Estimated by a model fitted to DFT

Crystal & Symmetry & System & Theory & Result \\
\hline
HfZrO4 & Pc & Sc on Hf's site next to Si on Zr's site, an ordered alloy & estimated HSE06 & binding energy (positive if they attract) (between neutral defects) 0.62 eV \\
2H-MoS2 & P63/mmc & Mg on Mo's site next to a vacancy of Mo & ML-estimated HSE06 & binding energy (positive if they attract) (Mg_Mo(-1) + v_Mo(-1) → Mg_Mo–v_Mo(-2)) 1.46 eV \\
3C-silicon carbide & - & Be–Al defect pair (Be$_{\mathrm{i}}$–Al$_{\mathrm{Si}}$) & ML-HSE06 & binding energy (positive if they attract) (Al_Si(-1) + Be_i(+2) → Al_Si–Be_i(+1)) 1.61 eV \\
cubic scandia & - & P–Al defect pair (P$_{\mathrm{O}}$–Al$_{\mathrm{Sc}}$) & ML-predicted HSE06 & binding energy (positive if they attract) (Al_Sc(0) + P_O(+5) → Al_Sc–P_O(+5)) 1.82 eV \\
alpha-gallium(III) nitride & - & Co–Cd defect pair (Co$_{\mathrm{i}}$–Cd$_{\mathrm{Ga}}$) & estimated HSE06 & binding energy (positive if they attract) (Fermi level at the valence band's top) 1.23 eV \\
quartz-type germania & - & vacancy–Be defect pair (v$_{\mathrm{Ge}}$–Be$_{\mathrm{Ge}}$) & ML-estimated HSE06 & binding energy (positive if they attract) (Be_Ge(-1) + v_Ge(0) → Be_Ge–v_Ge(-1)) 1.7 eV \\
sphalerite (zinc sulphide) & - & Co–P defect pair (Co$_{\mathrm{i}}$–P$_{\mathrm{S}}$) & estimated HSE06 & binding energy (positive if they attract) (P_S(-1) + Co_i(+1) → P_S–Co_i(0)) 0.84 eV \\
InGaZnO$_4$ (IGZO) & P2/m & vacancy–Ge defect pair (v$_{\mathrm{In}}$–Ge$_{\mathrm{In}}$), atomically ordered alloy & estimated HSE06 & binding energy (positive if they attract) (Ge_In(+1) + v_In(-2) → Ge_In–v_In(-1)) 1.08 eV \\
theta-aluminum oxide & - & La–Be defect pair (La$_{\mathrm{Al}}$–Be$_{\mathrm{Al}}$) & ML-estimated HSE06 & binding energy (positive if they attract) (Be_Al(0) + La_Al(0) → Be_Al–La_Al(0)) 0.82 eV \\
polar orthorhombic hafnia & Pca2$_1$ & C–Br defect pair (C$_{\mathrm{i}}$–Br$_{\mathrm{O}}$) & ML-predicted HSE06 & binding energy (positive if they attract) (between neutral defects) 2.17 eV \\
BN (boron nitride) & F$\bar{4}$3m & S–F defect pair (S$_{\mathrm{N}}$–F$_{\mathrm{N}}$) & surrogate HSE06 & binding energy (positive if they attract) (F_N(0) + S_N(+1) → F_N–S_N(+1)) 0.75 eV \\
hexagonal La2O3 & P-3m1 & Ag on La's site next to As on La's site & surrogate HSE06 & binding energy (positive if they attract) (Ag_La(-1) + As_La(+2) → Ag_La–As_La(+1)) 0.74 eV \\
w-aluminum nitride & - & Ni–Zr defect pair (Ni$_{\mathrm{i}}$–Zr$_{\mathrm{Al}}$) & surrogate HSE06 & binding energy (positive if they attract) (between neutral defects) 0.69 eV \\
wurtzite BeO & P63mc & C on O's site next to interstitial Cr & surrogate HSE06 & binding energy (positive if they attract) (C_O(-2) + Cr_i(-2) → C_O–Cr_i(-4)) -0.86 eV \\
C (carbon) & Fd$\bar{3}$m & H–P defect pair (H$_{\mathrm{i}}$–P$_{\mathrm{C}}$) & ML-estimated HSE06 & binding energy (positive if they attract) (Fermi level at the valence band's top) -1.22 eV \\
zinc-blende gallium(III) arsenide & - & H–H defect pair (H$_{\mathrm{i}}$–H$_{\mathrm{i}}$) & estimated HSE06 & binding energy (positive if they attract) (between neutral defects) 2.78 eV \\
monoclinic ZrO2 & P21/c & Fe on Zr's site next to interstitial H & ML-estimated HSE06 & binding energy (positive if they attract) (between neutral defects) 4.3 eV \\
alpha-quartz silicon dioxide & - & Na–As defect pair (Na$_{\mathrm{i}}$–As$_{\mathrm{Si}}$) & estimated HSE06 & binding energy (positive if they attract) (Fermi level at the valence band's top) -1.27 eV \\
c-silicon & - & Cu–N defect pair (Cu$_{\mathrm{i}}$–N$_{\mathrm{Si}}$) & ML-estimated HSE06 & binding energy (positive if they attract) (between neutral defects) 1.62 eV \\
zincite (zinc(II) oxide) & - & Y–Si defect pair (Y$_{\mathrm{Zn}}$–Si$_{\mathrm{Zn}}$) & ML-predicted HSE06 & binding energy (positive if they attract) (Si_Zn(+2) + Y_Zn(+1) → Si_Zn–Y_Zn(+3)) -0.87 eV \\
sinoite (disilicon dinitride oxide) & - & Ni–Al defect pair (Ni$_{\mathrm{i}}$–Al$_{\mathrm{Si}}$) & ML-estimated HSE06 & binding energy (positive if they attract) (Al_Si(-1) + Ni_i(-2) → Al_Si–Ni_i(-3)) -0.81 eV \\
β-gallium(III) oxide & C2/m & Fe–C defect pair (Fe$_{\mathrm{Ga}}$–C$_{\mathrm{O}}$) & surrogate HSE06 & binding energy (positive if they attract) (C_O(-1) + Fe_Ga(0) → C_O–Fe_Ga(-1)) 0.12 eV \\
CuAu-I ordered InGaAs2 & P-4m2 & Si on As's site next to Y on In's site, an ordered alloy & estimated HSE06 & binding energy (positive if they attract) (Si_As(-1) + Y_In(0) + h⁺ → Si_As–Y_In(0)) 0.04 eV \\
diamond-cubic germanium & - & Zn–Sn defect pair (Zn$_{\mathrm{Ge}}$–Sn$_{\mathrm{Ge}}$) & ML-estimated HSE06 & binding energy (positive if they attract) (Fermi level at mid-gap) -0.08 eV \\